Estimates for ideal, clean interfaces

When a cubic PdSb$_{2}$(100)/monoclinic Ga$_{2}$O$_{3}$(100) junction is calculated with ML-r²SCAN+rVV10 (remark: this method failed a lab check: work of separation), the ideal work of separation (W$_{sep}$) is 0.4 J/m^2.

We ran ML-r²SCAN+rVV10 on an orthorhombic CrB(010)/cubic MgSe(100) junction (remark: this method failed a lab check: work of separation) and found that its ideal work of separation (W$_{sep}$) is 1.6 J/m^2.

When Pmmn TaNi3(100) on C2/m Nb2Se(100) is calculated with ML-r²SCAN+rVV10, the ideal work of separation (W$_{sep}$) is 2.9 J/m^2.

We ran ML-r²SCAN+rVV10 on a hexagonal Nb$_{2}$AlC(0001)/hexagonal ZrNi$_{3}$(0001) junction and found that its ideal work of separation (W$_{sep}$) is 4.9 J/m^2.

When Pm-3m Ti3AlN(110) on P4mm BaTiO3(110) is calculated with ML-r²SCAN+rVV10 (remark: this method failed a lab check: work of separation), the ideal work of separation (W$_{sep}$) is 2.9 J/m^2.

We ran ML-r²SCAN+rVV10 on a hexagonal Os(0001)/tetragonal FePt(101) junction and found that its ideal work of separation (W$_{sep}$) is 5.2 J/m^2.

When a cubic K$_{2}$SiF$_{6}$(111)/orthorhombic BaPdS$_{2}$(110) junction is calculated with ML-r²SCAN+rVV10, the ideal work of separation (W$_{sep}$) is 0.3 J/m^2.

We ran ML-r²SCAN+rVV10 on a hexagonal Hf(10-10)/tetragonal AgAlSe$_{2}$(110) junction (remark: this method failed a lab check: work of separation) and found that its ideal work of separation (W$_{sep}$) is 2.4 J/m^2.

When a cubic CoSi(110)/tetragonal Ta$_{5}$Si$_{3}$(101) junction is calculated with ML-r²SCAN+rVV10, the ideal work of separation (W$_{sep}$) is 3.9 J/m^2.

When a cubic Ta(100)/orthorhombic TiSi(001) junction is calculated with ML-r²SCAN+rVV10, the ideal work of separation (W$_{sep}$) is 4 J/m^2.

We ran ML-r²SCAN+rVV10 on a tetragonal Mn$_{2}$Au(001)/tetragonal ZnSnAs$_{2}$(110) junction (remark: this method failed a lab check: work of separation) and found that its ideal work of separation (W$_{sep}$) is 2.1 J/m^2.

We ran ML-r²SCAN+rVV10 on a cubic LaMg(100)/cubic RuSi(110) junction (remark: this method failed a lab check: work of separation) and found that its ideal work of separation (W$_{sep}$) is 3.1 J/m^2.

We ran ML-r²SCAN+rVV10 on the interface between Ir(111) and SiO$_{2}$(110) (rutile type) (remark: this method failed a lab check: a work of adhesion's change between two substrates) and found that its separation work is 0.8 J/m^2.

We ran ML-r²SCAN+rVV10 on a hexagonal RhTe(10-10)/cubic SmRh(110) junction and found that its ideal work of separation (W$_{sep}$) is 2 J/m^2.

When F-43m ZnS(110) on Cmc21 SrBi2Ta2O9(100) is calculated with ML-r²SCAN+rVV10, the ideal work of separation (W$_{sep}$) is 0.6 J/m^2.

We ran ML-r²SCAN+rVV10 on Na(110) on Hf-ended SrHfO3(101) (orthorhombic perovskite structure) (remark: this method failed a lab check: a work of adhesion's change between two substrates) and found that its separation work is 0.8 J/m^2.